Estimates from a network trained on simulations for known or invented materials.

ML-r²SCAN+D3 gives amorphous Ge29Si30Se41 (remark: a learned potential made the glass) an energy of formation (E_form) of -0.12 eV per atom.
ML-r²SCAN+D3 gives amorphous Ge64Si5Te20S11 (remark: a learned potential made the glass) an energy of formation (E_form) of 0.01 eV per atom.
ML-DFT (r2SCAN) predicts that a-SiMgBON (20.9 at.% Si, 16.3 at.% Mg, 4.6 at.% B, 44.2 at.% O and 14 at.% N) (remark: a learned potential made the glass) has an energy of formation (E_form) of -2.41 eV per atom.
ML-DFT (r2SCAN) predicts that amorphous Sr51As49 oxynitride with 34% N (remark: a learned potential made the glass) has an energy of formation (E_form) of -1.98 eV per atom.
ML-DFT (r2SCAN) gives amorphous tantalum scandium oxide (Ta0.83Sc0.17O2.33) (remark: a learned potential made the glass) an energy of formation (E_form) of -2.93 eV per atom.
ML-r²SCAN+D3 predicts that a-Se-Ge-Sb (17 at.% Ge and 9 at.% Sb, balance Se) (remark: a learned potential made the glass) has an energy of formation (E_form) of -0.11 eV per atom.
ML-r²SCAN+D3 gives a-S-Si-As (21 at.% Si and 20 at.% As, balance S) (remark: a learned potential made the glass) an energy of formation (E_form) of -0.41 eV per atom.
ML-DFT (r2SCAN) gives amorphous niobium silicon magnesium oxide (Si/(Nb+Si+Mg) = 0.39, Mg/(Nb+Si+Mg) = 0.1) (remark: a learned potential made the glass) an energy of formation (E_form) of -2.80 eV per atom.
ML-r²SCAN+D3 gives amorphous As31Si17S52 (remark: a learned potential made the glass) an energy of formation (E_form) of -0.32 eV per atom.
ML-DFT (r2SCAN) predicts that amorphous silicon titanium tantalum oxide (Ti/(Si+Ti+Ta) = 0.32, Ta/(Si+Ti+Ta) = 0.09) (remark: a learned potential made the glass) has an energy of formation (E_form) of -2.94 eV per atom.
ML-r²SCAN+D3 predicts that amorphous Ge25Si8Sb9S58 (remark: a learned potential made the glass) has an energy of formation (E_form) of -0.32 eV per atom.
ML-r²SCAN+D3 predicts that a-Se-As (36 at.% As, balance Se) (remark: a learned potential made the glass) has an energy of formation (E_form) of -0.01 eV per atom.